Surrogate-model predictions.

With ML-r2SCAN, we obtain for K4Be3O5 (space group No. 15) (for T = 300 K) a median group velocity vg of the heat carriers of 2.66 km/s.
With ML-r2SCAN+rVV10 and r2SCAN, we obtain for Ga7Te10 (space group No. 155) an absolute hydrostatic piezoelectric constant dh of 0.30 pC/N.
Calculations on MgZn2GeSe2S3 (space group No. 33) with ML-r2SCAN yield a Debye temperature θD of 296 K.
Calculations on MnZnAl2 (space group No. 139) with ML-r2SCAN yield a reflectivity at 650 nm of 59.7 %.
Calculations on Sr3Mo2O9 (space group No. 62) with ML-r2SCAN and HSE06 yield a sub-bandgap reflectance of 0.114.
With ML-r2SCAN, we obtain for AgV2Te4 (space group No. 227) a speed of sound (transverse waves) of 1.52 km/s.
Calculations on Mg2ZnGa10Fe (space group Cc) with ML-r2SCAN yield an imaginary part of the interband dielectric function at 3 eV of 19.6.
With ML-r2SCAN shifted to the HSE06 gap, we obtain for KReO4 (space group No. 141) a Δn at 589 nm of 0.0137.
Calculations on ZrHPO4 (space group No. 14) with ML-r2SCAN+rVV10 shifted to the HSE06 gap yield an estimated absorption onset energy minus bandgap of 0.173 eV.
With ML-r2SCAN, against HSE06's band edges, we obtain for interstitial Al in Y2Mo3O12 (space group P21/c) a trap depth of the deepest defect level, relative to the nearest band edge of 1.77 eV.
With ML-r2SCAN, we obtain for a (110) slab of Ni8IrPt2 (space group No. 2) an average surface stress (fxx + fyy)/2 (positive in tension) of 2.05 N/m.
With ML-r2SCAN, we obtain for Mg7MnNb2Bi2Ir5 (space group Cmce) a reflectivity at 450 nm of 52.7 %.